| Compound | Symmetry | Method | Remark | Degree of transport spin polarisation [%] |
|---|---|---|---|---|
| tetragonal Fe8Cr4Tb | I4/mmm | ML-r²SCAN | 4f moments left out | 30 |